Estimates for ideal, clean interfaces

When the orthorhombic CoB(001)/cubic PrB6(111) interface is calculated with ML-estimated r²SCAN+rVV10, the separation work is 3.27 J m⁻².